At the ML-DFT (r2SCAN) level, PdTiHf in I4mm shows a bulk resistivity at room temperature of 20 μΩ-cm.
According to ML-DFT (r2SCAN), GaCr<sub>3</sub>N in Pm-3m has a bulk resistivity at room temperature of 58 μΩ-cm.
At the ML-DFT (r2SCAN) level, Ru<sub>2</sub>CaGe<sub>2</sub> in I4/mmm shows a bulk resistivity at room temperature of 26 μΩ-cm.
At the ML-DFT (PBEsol) level, IrCo<sub>8</sub> in Pbam shows a bulk resistivity at room temperature of 10 μΩ-cm.
According to ML-PBEsol + spin-orbit coupling, Cu<sub>3</sub>CrV<sub>2</sub>Ti<sub>6</sub> in P4/mmm has a bulk resistivity at room temperature of 84 μΩ-cm.
At the ML-DFT (PBEsol) level, Co<sub>4</sub>Mn<sub>5</sub>Si<sub>10</sub> in R-3 shows a bulk resistivity at room temperature of 111 μΩ-cm.
According to ML-DFT (r2SCAN), TiSnS<sub>2</sub> in R-3m has a bulk resistivity at room temperature of 36 μΩ-cm.
According to ML-DFT (PBEsol), HfMnSi in Pnma has a bulk resistivity at room temperature of 111 μΩ-cm.
According to ML-PBEsol + spin-orbit coupling, ordered Hf<sub>0.5</sub>Zr<sub>0.5</sub>C in P4/mmm has a bulk resistivity at room temperature of 16 μΩ-cm.
According to ML-DFT (PBEsol), Sn<sub>2</sub>Ga<sub>2</sub>Ba in I4/mmm has a bulk resistivity at room temperature of 23 μΩ-cm.
At the ML-DFT (r2SCAN) level, MoTa<sub>2</sub>Ti in P4/mmm shows a bulk resistivity at room temperature of 30 μΩ-cm.
According to ML-DFT (r2SCAN), Ti<sub>5</sub>LiO<sub>4</sub> in P6<sub>3</sub>/mmc has a bulk resistivity at room temperature of 81 μΩ-cm.
At the ML-DFT (PBEsol) level, ZrZn2 in Fd-3m shows a bulk resistivity at room temperature of 33 μΩ-cm.
According to ML-DFT (PBEsol), BaTiFe in C2/m has a bulk resistivity at room temperature of 93 μΩ-cm.
At the ML-DFT (r2SCAN) level, Ag<sub>2</sub>PdSe<sub>2</sub> in R-3m shows a bulk resistivity at room temperature of 49 μΩ-cm.
At the ML-DFT (r2SCAN) level, Pd<sub>6</sub>LiN in I4/mmm shows a bulk resistivity at room temperature of 22 μΩ-cm.
At the ML-DFT (r2SCAN) level, Al6Ga6Sn6Ge in Pmm2 shows a bulk resistivity at room temperature of 20 μΩ-cm.
At the ML-DFT (PBEsol) level, LaThC in P3m1 shows a bulk resistivity at room temperature of 58 μΩ-cm.
According to ML-DFT (r2SCAN), Zr3GeN in Cmcm has a bulk resistivity at room temperature of 35 μΩ-cm.
At the ML-DFT (PBEsol) level, Ir<sub>2</sub>Si<sub>3</sub> in P2<sub>1</sub>/c shows a bulk resistivity at room temperature of 38 μΩ-cm.
At the ML-DFT (r2SCAN) level, FeH<sub>3</sub> in Pm-3m shows a bulk resistivity at room temperature of 10 μΩ-cm.
According to ML-DFT (r2SCAN), Th2Co2Ge2C in I4/mmm has a bulk resistivity at room temperature of 50 μΩ-cm.
At the ML-DFT (r2SCAN) level, WMoYCeN<sub>6</sub> in I4mm shows a bulk resistivity at room temperature of 77 μΩ-cm.
At the ML-DFT (PBEsol) level, FeZr<sub>2</sub>Hf in Cmcm shows a bulk resistivity at room temperature of 97 μΩ-cm.